4H-SiC with an a-Al0.5Sc0.5O0.91N0.39 overlayer | ML-r²SCAN with hybrid band edges (remark: a learned potential made the glass; this method failed a lab check) | conduction band offset (CBO, Al0.5Sc0.5O0.91N0.39 relative to 4H-SiC) 0.56 eV
a-Se35Sb32Te25Si8 | ML-r²SCAN+rVV10 (remark: a learned potential made the glass) | elastic modulus (E) 17.7 GPa
CuMnI4 in I-4 | ML-r²SCAN+U+rVV10 | heat of formation -0.43 eV atom⁻¹
LaAuN in P4/nmm, (111) facet | ML-r2SCAN meta-GGA | surface formation energy 0.58 J/m^2
Ca10Si17 in Imm2 | ML-r2SCAN meta-GGA | plasma energy 2.41 eV
a-CaO-GeO2 (34 mol% GeO2, balance CaO) | ML-r²SCAN+rVV10 (remark: a learned potential made the glass) | formation energy E_f -2.70 eV atom⁻¹
Zr3Au in Pm-3n, (110) facet | ML-r2SCAN meta-GGA | workfunction 3.57 eV
Sb(0001) on MgGa2O4(001) (spinel structure) | ML-r²SCAN+rVV10 (remark: this method failed a lab check) | W_sep 0.36 J/m^2